ML estimates for real and hypothetical materials:

La4In21Ge7Pd2Pt6 in Im-3m | ML-r2SCAN | modulus of rigidity (G): 41.2 GPa
(112)-oriented Ti2ZnIn surface in P4/mmm | ML-r2SCAN+rVV10 | electron work function: 4.20 eV
YAlO3 (001) (orthorhombic perovskite structure)–Ag (111) interface | ML-r2SCAN+rVV10 (remark: this method failed a lab check) | separation work: 0.86 J/m²
Sr0.5Ca0.5TiO3/CaHf0.5Ti0.5O3 heterostructure, (001) orientation, at the in-plane lattice constant of KTa0.5Sb0.5O3 | an ML model of a dielectric-dependent hybrid + spin-orbit coupling (remark: this method failed a lab check) | valence band step from the second layer to the first layer: 0.49 eV
Cr2NiPtN in Pmmm | ML-r2SCAN | predicted energy gap: 0.00 eV
a-S30Te27Ge26Sb17 | ML-r2SCAN with HSE06's shift (remark: a learned potential made the glass; this method failed a lab check) | predicted Tauc bandgap E_g: 0.85 eV
Ba4Tc2Bi3As5O20 in R-3m | ML-r2SCAN | modulus of rigidity (G): 34.4 GPa
In0.375Ga0.625As0.0625Sb0.9375/In0.375Al0.625Sb heterostructure, (001) orientation, at the in-plane lattice constant of GaSb | ML-HSE06 + spin-orbit coupling (remark: this method failed a lab check) | valence band step from the second layer to the first layer: 0.23 eV